Estimates, from a fitted model

# ML-estimated band gap [eV]; ML-estimated bulk modulus [GPa]
K3La9Ga8O27 (#189): 4.47 124
Ag2.94Cu0.06AsSe3: 1.78 26.4
In1.55Sc0.45HgSe4: 1.33 40.0
Rb2Gd2In2Ge6O19: 4.39 88
BaHg0.92Zn0.08S2: 2.00 42.0
Zn0.48Cd0.52S (P63mc): 2.87 67
CaNbGaO5: 3.87 114
Cu2SeS3 (#14): 1.17 74
CeLuSe3: 1.13 70
ZnTi(BO3)2: 3.80 159
Sr3BiC: 0.59 39.8
Cr4Sb2O15: 1.93 27.0
Ge0.75H6Rb2Si0.25: 3.40 13.1
TlHo0.7Lu0.3Se2: 1.46 43.1
Mg10Ge16(B2O17)3: 5.67 124
KSnPSe4: 1.95 16.7
NdFe4Te12: 0.09 59
MgTaO3: 1.40 174
Ba2Al2In4Se8S3: 2.60 34.1
Dy0.3VBi0.7O4 (#141): 2.62 100
Zr1.4Ti0.6O4: 3.78 164
AlZnSbO: 0.94 68
Mn0.08Fe0.92S (Fm-3m): 0.69 80
Cd0.06In0.94Te0.08As0.92: 0.54 57
Cd4W6Cl6O13: 1.90 66
Os0.72Ru0.28SbS: 0.94 144
HoLiO2: 6.10 108
TlAuF4 (#15): 2.83 32.9
Gd2AlNbO7: 4.26 163
RbHo2AgO4: 3.38 102
RbLaCdS3: 3.24 28.9
Al0.57Ge0.43: 0.79 73